Estimates, from a fitted model

For each compound: ML-estimated room-temperature thermal conductivity [W/m·K]; ML-estimated bulk modulus [GPa]; ML-estimated formation energy [eV/atom]; ML-estimated Debye temperature Θ_D [kelvin]; ML-estimated volume per atom [Å^3]
V$_{2}$Se$_{9}$Te$_{2}$, 0.8, 25.3, -0.32, 165, 24.9
MgAsSe, 3.8, 41.5, -0.89, 265, 23.2
rhombohedral NiGeO$_{3}$ [R$\bar{3}$c], 10, 211, -1.72, 632, 9.61
V$_{3}$N$_{5}$, 15, 186, -0.70, 632, 10.11
AlGd$_{3}$O$_{6}$, 3.1, 145, -3.74, 419, 13.65
ZnCoTeS, 3.7, 57, -0.51, 252, 21.2
Mo2.04V0.02S3, 4.7, 102, -0.83, 368, 16.76
Nb3K2Br9, 0.9, 16.9, -1.37, 144, 28.8
HoBr$_{3}$O$_{9}$, 1.5, 36.0, -0.66, 259, 15.07
monoclinic CeAgO$_{2}$ [P2$_{1}$/c], 3.1, 99, -2.48, 274, 17.55
ErCr(BO3)2 [R-3], 7.5, 177, -2.97, 616, 9.94
Ba6SnSb4Cl6, 2.4, 33.9, -1.92, 189, 33.5
AlHPb2O6, 4.0, 125, -1.56, 367, 11.61
KFeTe$_{2}$O$_{8}$, 3.2, 65, -1.43, 347, 14.39
Ag$_{0.9}$Sn$_{0.1}$, 78, 93, -0.03, 196, 17.62
SrFPbSbS$_{3}$, 0.72, 35.3, -1.44, 211, 23.8
MgEuSiO$_{4}$, 3.4, 102, -3.32, 471, 13.23
PtNa$_{6}$Se$_{4}$, 1.1, 27.7, -1.06, 216, 24.1
CoSb$_{2}$F$_{12}$ (cobalt(II) hexafluoroantimonate), 2.0, 23.8, -2.34, 261, 13.59
BiAgIn$_{6}$Na$_{2}$S$_{12}$, 0.8, 53, -0.73, 239, 22.4
orthorhombic CrAs$_{2}$ (chromium diarsenide) [Pnnm], 6.6, 117, -0.22, 432, 16.29
tetragonal Y$_{0.9}$Sc$_{0.1}$VO$_{4}$ [I4$_{1}$/amd], 9, 133, -3.19, 478, 13.21
BaO6Cl2 [P-1], 1.5, 26.7, -0.89, 233, 16.20
InNiCa, 30, 62, -0.35, 262, 21.3